Calculated results with some random noise added

gallium monoarsenide, Si-Cu pair (SiGa–CuGa) by approximate HSE -> association energy (energy released on pairing) for (Cu<sub>Ga</sub>-Si<sub>Ga</sub>)<sup>×</sup> formed from Cu<sub>Ga</sub>′ + Si<sub>Ga</sub><sup>•</sup> 0.03 eV
ordered Hf<sub>0.5</sub>Zr<sub>0.5</sub>O<sub>2</sub> (space group Pc, #7), Ti-La pair (TiHf–LaZr), modeled as an ordered alloy by approximate HSE -> association energy (energy released on pairing) for neutral pair from neutral constituents 0.04 eV
beta-gallium sesquioxide (space group C2/m, #12), vacancy-Ca pair (VGa–CaGa) by approximate HSE (remark: Ca_Ga–v_Ga can rearrange into a lower defect; the host may rearrange around v_Ga(-2); v_Ga can rearrange into a lower defect) -> association energy (energy released on pairing) for E<sub>F</sub> = E<sub>v</sub> + E<sub>g</sub>/2 0.67 eV
quartz (silicon(IV) oxide) (space group P3<sub>2</sub>21, #154), vacancy-As pair (VSi–AsSi) by approximate HSE -> association energy (energy released on pairing) for (As<sub>Si</sub>-v<sub>Si</sub>)<sup>×</sup> formed from As<sub>Si</sub><sup>•</sup> + v<sub>Si</sub>′ 3.1 eV
baddeleyite-type hafnium(IV) oxide, Mg-C pair (MgHf–CO) by approximate HSE -> association energy (energy released on pairing) for (C<sub>O</sub>-Mg<sub>Hf</sub>)<sup>••</sup> formed from C<sub>O</sub><sup>••••</sup> + Mg<sub>Hf</sub>′′ 3.28 eV
sinoite (disilicon dinitride oxide), N-B pair (NO–BSi) by approximate HSE -> association energy (energy released on pairing) for neutral pair from neutral constituents 0.93 eV
monoclinic ZrO2 (space group P21/c), Hf on Zr's site next to La on Zr's site by approximate HSE -> association energy (energy released on pairing) for E<sub>F</sub> = E<sub>v</sub> + E<sub>g</sub>/2 -0.11 eV
A-lanthanum sesquioxide, vacancy-Sr pair (VLa–SrLa) by approximate HSE (remark: Sr_La–v_La(+1) can rearrange into a lower defect; the host may rearrange around Sr_La–v_La(+1); a lower state of Sr_La–v_La(+1) may be missing; the host may rearrange around Sr_La(+1); the host may rearrange around v_La(0)) -> association energy (energy released on pairing) for (Sr<sub>La</sub>-v<sub>La</sub>)<sup>•</sup> formed from Sr<sub>La</sub><sup>•</sup> + v<sub>La</sub><sup>×</sup> 1.33 eV
aluminium nitride, Si-Ga pair (SiAl–GaAl) by approximate HSE -> association energy (energy released on pairing) for p-type limit, E<sub>F</sub> = E<sub>v</sub> -0.27 eV
2H-moly disulfide, O-N pair (OS–NS) by approximate HSE -> association energy (energy released on pairing) for (N<sub>S</sub>-O<sub>S</sub>)′ formed from N<sub>S</sub>′ + O<sub>S</sub><sup>×</sup> -0.03 eV
alpha-aluminum(III) oxide (space group R-3c, #167), Y-Cl pair (YAl–ClO) by approximate HSE -> association energy (energy released on pairing) for (Cl<sub>O</sub>-Y<sub>Al</sub>)<sup>•</sup> formed from Cl<sub>O</sub><sup>•</sup> + Y<sub>Al</sub><sup>×</sup> 0.6 eV
hafnon (hafnium(IV) silicate), vacancy-vacancy pair (VO–VO) by approximate HSE -> association energy (energy released on pairing) for (v<sub>O</sub>-v<sub>O</sub>)<sup>•</sup> formed from v<sub>O</sub><sup>×</sup> + v<sub>O</sub><sup>•</sup> 1.7 eV
diamond cubic Si (space group Fd-3m), Al on Si's site next to interstitial Fe by approximate HSE -> association energy (energy released on pairing) for E<sub>F</sub> = E<sub>v</sub> + E<sub>g</sub>/2 0.44 eV
wurtzite GaN (space group P63mc), B on Ga's site next to a vacancy of Ga by approximate HSE (remark: B_Ga–v_Ga can rearrange into a lower defect) -> association energy (energy released on pairing) for (B<sub>Ga</sub>-v<sub>Ga</sub>)<sup>•</sup> formed from B<sub>Ga</sub><sup>×</sup> + v<sub>Ga</sub><sup>•</sup> 0.39 eV
cubic Y2O3 (space group Ia-3), vacancy of O next to interstitial H by approximate HSE -> association energy (energy released on pairing) for (v<sub>O</sub>-H<sub>i</sub>)′ formed from v<sub>O</sub><sup>×</sup> + H<sub>i</sub>′ 0.25 eV
anatase titanium(IV) oxide, F-Al pair (FO–AlTi) by approximate HSE -> association energy (energy released on pairing) for (Al<sub>Ti</sub>-F<sub>O</sub>)<sup>•</sup> formed from Al<sub>Ti</sub><sup>×</sup> + F<sub>O</sub><sup>•</sup> -0.78 eV